# Learned estimates of DFT results (not first-principles results)

Ni(001) on TiSi2(001) (C49 structure) was studied in ML-r2SCAN+rVV10 (remark: this method failed a lab check), where its ideal work of separation (W_sep) equals 4.65 J/m^2.
Within ML-r2SCAN+rVV10 with HSE06 band edges, Fd-3m PrPt2(110) on P63/mmc MoS2(0001) (remark: this method failed a lab check; 4f levels left out) is found to have an electron injection barrier of 0.50 eV.
Within ML-r2SCAN+rVV10, triclinic C₁₄H₁₄Al₂Sr₂NiO₈S₄ (P1̄) is found to have a valence-band hole effective mass of 10.4 mₑ.
Within ML-r2SCAN, a (311) slab of orthorhombic LiLaSb₂ (Aem2) is found to have a vacuum work function of 3.84 eV.
Within ML-r2SCAN+rVV10, monoclinic GeSeS (P2₁/c) (at 300 K) is found to have a κ_lat without phonon-isotope scattering of 2.49 W/(m·K).
monoclinic Na₃Sr₂TaO₆ (C2/m) (at 300 K) was studied in ML-r2SCAN, where its κ_lat without phonon-isotope scattering equals 3.24 W/(m·K).
CdSe/Cd0.875Mg0.125S0.25Se0.75 on ZnTe(110) was studied in ML-HSE06 + spin-orbit coupling (remark: this method failed a lab check), where its valence band lineup (CdSe measured from Cd₀.₈₇₅Mg₀.₁₂₅S₀.₂₅Se₀.₇₅) equals 0.19 eV.
monoclinic Cs₃Ba₈Ta₇O₂₇ (C2/m) was studied in ML-r2SCANh (remark: without LO-TO splitting), where its highest optical phonon frequency at Γ equals 890 cm-1.
Within ML-r2SCAN, orthorhombic TiReSi₄ (Fdd2) is found to have an E_f of -0.41 eV atom⁻¹.
Within an ML model of a dielectric-dependent hybrid + spin-orbit coupling, β-Al₀.₂₅In₀.₂₅Ga₁.₅O₃/β-In₀.₅Ga₁.₅O₃ on a (010) β-Al₀.₇₅Ga₁.₂₅O₃ substrate (remark: this method failed a lab check) is found to have a valence band lineup (β-Al₀.₂₅In₀.₂₅Ga₁.₅O₃ measured from β-In₀.₅Ga₁.₅O₃) of -0.04 eV.
Within ML-r2SCAN, cubic Zn₄AgTa₃O₁₂ (Im3̄m) is found to have an incompressibility of 193 GPa.
amorphous Zr46La21Au17Y16 oxide was studied in ML-r2SCAN (remark: a learned potential made the glass), where its low-frequency dielectric constant equals 22.5.
Within ML-r2SCAN with HSE06 band edges, 4H-SiC (0001̄) covered by PtTe₂ (remark: this method failed a lab check) is found to have an electron injection barrier of 1.58 eV.
monoclinic Fe₂Al₃S (Pm) was studied in ML-r2SCAN, where its E_f equals -0.27 eV atom⁻¹.
The (20-3) surface of Na4ReO5 (P-1) was studied in ML-r2SCAN, where its VBM depth below vacuum equals 2.12 eV.
Within ML-r2SCAN with HSE06 band edges, Al on Sc's site in Sc2W3O12 (Pbcn) (in the growth that favours it most) (remark: further charges may be stable) is found to have a formation energy with the Fermi level at midgap of 0.51 eV.
triclinic Ge₈H₁₉N₂O₂PS₂ (P1̄) was studied in ML-HSE06, where its predicted band gap E_g equals 3.74 eV.
Within ML-r2SCAN with HSE06 band edges, c-BN (001) covered by IrSn (remark: this method failed a lab check) is found to have an electron injection barrier of 3.61 eV.
orthorhombic NiSb₂O₆ (Pbcn) was studied in ML-r2SCAN+U+rVV10, where its incompressibility equals 186 GPa.
Within ML-r2SCAN, a (201) slab of cubic PtAsBi (P2₁3) is found to have a specific surface energy of 0.88 J/m^2.
amorphous 46SiO₂·42HfO₂·12ZrO₂ was studied in ML-r2SCAN+rVV10 (remark: a learned potential made the glass), where its ρ equals 5.43 g cm⁻³.
Within ML-r2SCAN, monoclinic AgMgInTe₃ (Cm) is found to have a κ_L (avg., isotopically pure, 300 K, r2SCAN-BTE) of 2.02 W/(m·K).
amorphous Ge₁₅Se₅₄S₃₁ was studied in ML-r2SCAN+D3 (remark: a learned potential made the glass), where its formation energy equals -0.04 eV atom⁻¹.
Within ML-r2SCAN with HSE06 band edges, an O self-interstitial in monoclinic Rb₃VO₃S (P2₁/m) (remark: further charges may be stable) is found to have a (0/+) charge transition level above the VBM of 0.65 eV.